Estimates, from a fitted model

# ML-estimated band gap [electron volts]; ML-estimated volume per atom [Å³/atom]; ML-estimated total thermal conductivity [W/(m K)]; ML-estimated Debye temperature [kelvin]; ML-estimated formation enthalpy [eV/atom]
CeEuI$_{4}$: 2.5 39 0.73 127 -1.77
CsSnCl0.75Br2.25: 2.1 38 0.53 142 -1.43
CuDySb$_{2}$Se$_{6}$ (R$\bar{3}$): 0.9 25 0.76 190 -0.70
Sr$_{0.97}$Eu$_{0.03}$Al$_{12}$O$_{19}$: 7.5 9.3 8.0 854 -3.49
Ca$_{3}$ClO$_{10}$P$_{3}$: 7.2 13.6 2.23 495 -3.05
As$_{2}$Cs$_{2}$Se$_{4}$Zr$_{3}$: 0.9 29 1.20 196 -1.44
Hg3AsNO4: 2.4 16.3 1.36 179 -0.65
Be0.9Co0.1Br2: 4.0 26 2.18 178 -1.17
Ag$_{2}$Al$_{2}$Tb$_{2}$Te$_{7}$: 1.2 29 0.70 174 -0.88
ClMgO$_{3}$RbSi: 7.1 17.9 1.61 381 -2.85
Rb$_{0.73}$Cs$_{0.27}$BaI$_{3}$ (Pnma): 4.8 48 0.476 111 -1.93
Ca3La2TeO9: 4.2 14.2 1.89 449 -3.05
BaCeN$_{3}$: 1.6 17.1 3.67 305 -1.10
Na2Ba3(OTe3)4 (P-1): 1.2 30 0.71 164 -1.05
CdSi$_{0.6}$Ge$_{0.4}$As$_{2}$ (I$\bar{4}$2d): 1.1 24 3.25 262 -0.16
Ni$_{0.98}$Ir$_{0.02}$O: 3.7 9.1 21.1 578 -1.24
Al$_{0.23}$Ga$_{0.77}$Sb: 1.0 29 13.7 276 -0.24
Cs$_{3}$Nb$_{9}$O$_{32}$S$_{4}$: 3.3 15.5 1.77 339 -2.40
La$_{1.3}$Ti$_{0.7}$O$_{2.28}$N$_{0.66}$: 2.4 13.6 2.28 444 -3.19
Cl$_{11}$S$_{3}$Si: 3.3 28 1.07 156 -0.62
Te$_{0.97}$W$_{0.03}$O$_{2}$: 3.5 14.7 2.06 241 -1.15
EuGa1.6Sb0.4Se4: 1.9 27 0.76 202 -1.15
BiS$_{5}$: 1.5 25 1.09 182 -0.13
Na2CdZn3Ga2Te8: 1.7 30 1.04 174 -0.61